Machine-learning estimates, not calculations

Task: estimate the ML-predicted r²SCAN+rVV10 result for Im-3m W(100) on Pm-3n Mo3Ga(100).
Answer: work of separation per unit area 5.67 J m⁻²

Task: estimate the ML-predicted r²SCAN+rVV10 result for Cmcm ZrSi(010) on P4mm PbTiO3(210) (remark: this method failed a lab check: work of separation).
Answer: work of separation per unit area 1.46 J m⁻²

Task: estimate the ML-predicted r²SCAN+rVV10 result for the ζ-Fe2N-type W₂C(101)/trigonal ZrTe₂(0001) interface.
Answer: work of separation per unit area 1.76 J m⁻²

Task: estimate the ML-predicted r²SCAN+rVV10 result for the cubic Rb₂SnCl₆(110)/cubic BaSnO₃(110) interface.
Answer: work of separation per unit area 0.37 J m⁻²

Q: What does ML-predicted r²SCAN+rVV10 give for the hexagonal Co(0001)/cubic TiIr₃(110) interface?
A: The work of separation per unit area is 4.24 J m⁻².

Task: estimate the ML-predicted r²SCAN+rVV10 result for Im-3m Nb(100) on P-3m1 Pr2O2S(01-11) (remark: this method failed a lab check: work of separation).
Answer: work of separation per unit area 1.67 J m⁻²

Q: What does ML-predicted r²SCAN+rVV10 give for the tetragonal CuAl₂(101)/hexagonal MoP(0001) interface?
A: The work of separation per unit area is 4.13 J m⁻².

Q: What does ML-predicted r²SCAN+rVV10 give for the rhombohedral Sb(0001)/orthorhombic Ag₃PS₄(010) interface (remark: this method failed a lab check: work of separation)?
A: The work of separation per unit area is 0.36 J m⁻².

Q: What does ML-predicted r²SCAN+rVV10 give for Sr(001) on a Si₃N₄(101̄0) (β-silicon nitride structure) substrate (remark: this method failed its lab check)?
A: The interface separation energy is 1.38 J m⁻².

Q: What does ML-predicted r²SCAN+rVV10 give for the cementite-type Cr₃C(001)/monoclinic BiVO₄(111̄) interface (remark: this method failed a lab check: work of separation)?
A: The work of separation per unit area is 2.54 J m⁻².

Task: estimate the ML-predicted r²SCAN+rVV10 result for the cubic LaPb₃(111)/1T-PtTe₂(0001) interface.
Answer: work of separation per unit area 0.86 J m⁻²

Q: What does ML-predicted r²SCAN+rVV10 give for the cubic FeCo(110)/orthorhombic perovskite NaMgF₃(010) interface (remark: this method failed a lab check: work of separation)?
A: The work of separation per unit area is 0.71 J m⁻².

Q: What does ML-predicted r²SCAN+rVV10 give for the face-centered cubic Al(110)/orthorhombic Cu₂GeTe₃(010) interface?
A: The work of separation per unit area is 0.92 J m⁻².

Task: estimate the ML-predicted r²SCAN+rVV10 result for the face-centered cubic Pd(100)/hexagonal ScTe(101̄0) interface.
Answer: work of separation per unit area 2.14 J m⁻²

Q: What does ML-predicted r²SCAN+rVV10 give for Pmn21 Cu2HgSiSe4(010) on Fm-3m CeO2(111)?
A: The work of separation per unit area is 0.65 J m⁻².

Task: estimate the ML-predicted r²SCAN+rVV10 result for the NaCl-type InTe(111)/orthorhombic YGe₃(001) interface.
Answer: work of separation per unit area 1.03 J m⁻²